Crystal; Functional; Remark; Conduction band lineup (second layer measured from the first layer) [eV]
junction between SrSnO₃ and NaSbO₃, coherently strained to (001)-oriented PbTiO₃; an ML model of a dielectric-dependent hybrid with spin–orbit coupling; this method failed a lab check; -1.64
junction between LaScO₃ and CaTi₀.₂₅Zr₀.₇₅O₃, coherently strained to (001)-oriented YInO₃; an ML model of a dielectric-dependent hybrid with spin–orbit coupling; this method failed a lab check; -1.62
junction between SrZrO₃ and PbTi₀.₂₅Hf₀.₇₅O₃, coherently strained to (001)-oriented Sr₀.₅Pb₀.₅Sn₀.₇₅Ti₀.₂₅O₃; an ML model of a dielectric-dependent hybrid with spin–orbit coupling; this method failed a lab check; -1.31
PbZrO3/Sr0.5Pb0.5Sn0.5Ti0.5O3 on AgNbO3(001); an ML model of a dielectric-dependent hybrid with spin–orbit coupling; this method failed a lab check; 0.35
junction between β-In₀.₂₅Al₀.₇₅GaO₃ and β-Ga₀.₇₅Al₁.₂₅O₃, coherently strained to (2̄01)-oriented β-Ga₂O₃; an ML model of a dielectric-dependent hybrid with spin–orbit coupling; this method failed a lab check; 0.49
BaTiO3/LaScO3 on LaInO3(001); an ML model of a dielectric-dependent hybrid with spin–orbit coupling; this method failed a lab check; 2.75
junction between BiLu₀.₅Sc₀.₅O₃ and PbGe₀.₇₅Ti₀.₂₅O₃, coherently strained to (001)-oriented Ba₀.₅Sr₀.₅HfO₃; an ML model of a dielectric-dependent hybrid with spin–orbit coupling; this method failed a lab check; -1.11
junction between PbGe₀.₇₅Hf₀.₂₅O₃ and KNbO₃, coherently strained to (001)-oriented LaAlO₃; an ML model of a dielectric-dependent hybrid with spin–orbit coupling; this method failed a lab check; -1.06
junction between SrZrO₃ and Sr₀.₅Ba₀.₅ZrO₃, coherently strained to (001)-oriented KNbO₃; an ML model of a dielectric-dependent hybrid with spin–orbit coupling; this method failed a lab check; -0.32
junction between Sr₀.₅Ba₀.₅HfO₃ and KTaO₃, coherently strained to (001)-oriented CaTiO₃; an ML model of a dielectric-dependent hybrid with spin–orbit coupling; this method failed a lab check; -2.03
β-Al0.5Ga1.5O3/β-Al1.5In0.5O3 on β-Al0.5Ga1.5O3(−201); an ML model of a dielectric-dependent hybrid with spin–orbit coupling; this method failed a lab check; 0.59
junction between PbSnO₃ and BiScO₃, coherently strained to (001)-oriented SrTiO₃; an ML model of a dielectric-dependent hybrid with spin–orbit coupling; this method failed a lab check; 0.71
junction between Ba₀.₅Sr₀.₅Sn₀.₂₅Ge₀.₇₅O₃ and K₀.₅Ag₀.₅Ta₀.₅Nb₀.₅O₃, coherently strained to (001)-oriented BaHf₀.₅Sn₀.₅O₃; an ML model of a dielectric-dependent hybrid with spin–orbit coupling; this method failed a lab check; 1.20
junction between K₀.₅Na₀.₅Ta₀.₅Nb₀.₅O₃ and PbTiO₃, coherently strained to (001)-oriented CaTiO₃; an ML model of a dielectric-dependent hybrid with spin–orbit coupling; this method failed a lab check; 0.12
junction between β-Ga₁.₇₅In₀.₂₅O₃ and β-Ga₀.₅Al₁.₅O₃, coherently strained to (2̄01)-oriented β-Lu₂O₃; an ML model of a dielectric-dependent hybrid with spin–orbit coupling; this method failed a lab check; 1.31
junction between Bi₀.₅La₀.₅ScO₃ and Ba₀.₅Pb₀.₅Zr₀.₇₅Ge₀.₂₅O₃, coherently strained to (001)-oriented BaTiO₃; an ML model of a dielectric-dependent hybrid with spin–orbit coupling; this method failed a lab check; 0.16
junction between β-Al₁.₂₅In₀.₂₅Ga₀.₅O₃ and β-Al₀.₇₅In₀.₅Ga₀.₇₅O₃, coherently strained to (001)-oriented β-Ga₂O₃; an ML model of a dielectric-dependent hybrid with spin–orbit coupling; this method failed a lab check; -0.60
junction between β-Ga₂O₃ and β-Ga₀.₇₅Al₁.₂₅O₃, coherently strained to (2̄01)-oriented β-Ga₂O₃; an ML model of a dielectric-dependent hybrid with spin–orbit coupling; this method failed a lab check; 1.03
junction between PbZrO₃ and SrTi₀.₇₅Hf₀.₂₅O₃, coherently strained to (001)-oriented SrHf₀.₂₅Ti₀.₇₅O₃; an ML model of a dielectric-dependent hybrid with spin–orbit coupling; this method failed a lab check; -0.41
junction between β-Al₀.₇₅In₀.₅Ga₀.₇₅O₃ and β-In₂O₃, coherently strained to (001)-oriented β-Al₀.₅In₀.₅GaO₃; an ML model of a dielectric-dependent hybrid with spin–orbit coupling; this method failed a lab check; -1.14
β-Al0.75Ga1.25O3/β-Al0.25In0.25Ga1.5O3 on β-Al0.75In0.5Ga0.75O3(−201); an ML model of a dielectric-dependent hybrid with spin–orbit coupling; this method failed a lab check; -0.39
junction between KNbO₃ and PbSnO₃, coherently strained to (001)-oriented PbHf₀.₅Ti₀.₅O₃; an ML model of a dielectric-dependent hybrid with spin–orbit coupling; this method failed a lab check; 0.60
junction between PbHfO₃ and YInO₃, coherently strained to (001)-oriented LaInO₃; an ML model of a dielectric-dependent hybrid with spin–orbit coupling; this method failed a lab check; 0.56
junction between β-AlGaO₃ and β-Ga₀.₅Al₁.₅O₃, coherently strained to (001)-oriented β-Al₀.₇₅Ga₁.₂₅O₃; an ML model of a dielectric-dependent hybrid with spin–orbit coupling; this method failed a lab check; 0.39
Ba0.5Ca0.5HfO3/Sr0.5Pb0.5SnO3 on Ba0.5Ca0.5HfO3(001); an ML model of a dielectric-dependent hybrid with spin–orbit coupling; this method failed a lab check; -2.02
junction between NaNbO₃ and CaSnO₃, coherently strained to (001)-oriented AgNbO₃; an ML model of a dielectric-dependent hybrid with spin–orbit coupling; this method failed a lab check; 0.98
K0.5Ag0.5NbO3/BaSn0.5Ti0.5O3 on Ba0.5Pb0.5HfO3(001); an ML model of a dielectric-dependent hybrid with spin–orbit coupling; this method failed a lab check; 1.33
junction between LaGaO₃ and LaGa₀.₅Al₀.₅O₃, coherently strained to (001)-oriented K₀.₅Ag₀.₅Ta₀.₇₅Sb₀.₂₅O₃; an ML model of a dielectric-dependent hybrid with spin–orbit coupling; this method failed a lab check; 0.02
junction between β-Al₀.₇₅In₀.₅Ga₀.₇₅O₃ and β-Ga₂O₃, coherently strained to (010)-oriented β-Al₀.₂₅Ga₁.₇₅O₃; an ML model of a dielectric-dependent hybrid with spin–orbit coupling; this method failed a lab check; 0.07
junction between PbHfO₃ and BiInO₃, coherently strained to (001)-oriented Ba₀.₅Pb₀.₅Hf₀.₅Ti₀.₅O₃; an ML model of a dielectric-dependent hybrid with spin–orbit coupling; this method failed a lab check; 0.11
junction between SrTiO₃ and LaY₀.₅Al₀.₅O₃, coherently strained to (001)-oriented Ba₀.₅Pb₀.₅TiO₃; an ML model of a dielectric-dependent hybrid with spin–orbit coupling; this method failed a lab check; 3.00
junction between β-Ga₁.₅In₀.₅O₃ and β-Ga₂O₃, coherently strained to (010)-oriented β-Al₁.₅In₀.₂₅Ga₀.₂₅O₃; an ML model of a dielectric-dependent hybrid with spin–orbit coupling; this method failed a lab check; 0.56